According to ML-HSE06, O6 Pr1 Sb1 Sr2 (space group Fm-3m) (remark: 4f levels left out) has an estimated Eg^dir of 5.47 eV.
At the ML-r2SCAN+rVV10 level, Cu1 Ge12 S18 Sn1 (space group P2₁/m) shows a vibrational free energy at 298 K of -15 meV per atom.
At the ML-r2SCAN+rVV10 level, Ba1 Po1 S1 Te1 (space group P6₃mc) shows an effective hole mass for density of states calculations of 1.87 m₀.
According to ML-r2SCAN, Cd2Si2SbAs3 (space group P2/m) has a Young's modulus of 76 GPa.
At the ML-r2SCAN+rVV10 level, Li3H2I (space group P-3m1) shows a cohesive energy per atom with spin-orbit coupling (SOC) of 2.47 eV per atom.
According to ML-r2SCAN+rVV10 with HSE06 band edges, P4/nmm NdOCl(001) on P-4m2 LaGaP2(100) [zincblende (110)] (remark: 4f levels left out) has a conduction band offset ΔEc (positive if lower in LaGaP₂) of 1.61 eV.
According to ML-r2SCAN+U, cesium rubidium vanadium oxide (CsRb₂VO₄) (space group I-42m) has a hole effective mass along the c axis of 6.8 m₀.
At the ML-r2SCAN shifted to the HSE06 gap level, Cu₃(AsO₄)₂ (copper(II) arsenate) (space group P-1) shows a refractive index in the long-wavelength limit of 1.91.
According to ML-r2SCAN, ordered Y₂In₀.₅Al₀.₅ (space group I-4) has an electrical resistivity times electron MFP of 46.5 ×10⁻¹⁶ Ω m².
According to ML-r2SCAN, La5IrSn2 (space group Pbam) has an interband part of Im ε(ω) at a photon energy of 1 eV of 26.9.
According to ML-r2SCAN, In1 Sb7 Se2 Sn2 Te14 (space group Imm2) has an electronic DOS g(EF) of 0.135 per eV per atom.
At the ML-r2SCAN level, barium rhenium telluride (BaRe₂Te₂) (space group I4/mmm) shows a μ0M of 0.012 T.